Machine-learning estimates for known or invented materials (not first-principles results)

Q: What does ML-r2SCAN+rVV10 give for the (001) surface of RbLiSnSe2 [C2/m]?
A: The surface energy per unit area is 0.26 J/m2.

Q: What does ML-r²SCAN give for orthorhombic intermetallic Nb$_{3}$V$_{2}$Mo [Amm2, #38]?
A: The formation energy is -0.01 eV per atom.